Approximate values: calculated results with some random noise added.

At the approximate r²SCAN level, the complex binding energy for (S_C-Si_C)× from S_C× + Si_C× (energy cost of separating the pair) for a sulfur substitutional on carbon paired with antisite silicon on the carbon sublattice in 4H-carborundum is 0.23 eV.
Approximate HSE predicts the complex binding energy for (C_O-V_O)•••••• from C_O•••• + V_O•• (energy cost of separating the pair) for C on O's site next to a vacancy of O in HfZrO4 (Pc, an ordered alloy) (remark: the host may rearrange around C_O–v_O(+6); C_O–v_O(+6) may not be converged; the host may rearrange around C_O(+4)) to be -0.57 eV.
In the case of a tellurium substitutional on antimony paired with a tellurium substitutional on antimony in cubic gallium(III) antimonide, the complex binding energy for Fermi energy at the conduction band edge (energy cost of separating the pair) from approximate HSE is about -0.5 eV.
For an oxygen divacancy in α-tin(II) oxide (No. 129), the approximate HSE complex binding energy for Fermi energy at the conduction band edge (energy cost of separating the pair) is about 0.47 eV.
If you need the complex binding energy for (V_C-V_Si)′ from V_C× + V_Si′ (energy cost of separating the pair) for a vacancy of C next to a vacancy of Si in 3C-SiC (F-43m) (remark: v_Si can rearrange into a lower defect), approximate HSE gives about 3.42 eV.
The approximate PBE0 prediction for the complex binding energy for (Zr_La-V_O)′′′ from Zr_La′ + V_O′′ (energy cost of separating the pair) of a zirconium substitutional on lanthanum paired with the oxygen vacancy in hexagonal lanthanum sesquioxide is about 0.7 eV.
Approximate HSE puts the complex binding energy for Fermi energy at the conduction band edge (energy cost of separating the pair) for a boron substitutional on carbon paired with an oxygen substitutional on carbon in 4H-carborundum at about 0.5 eV.
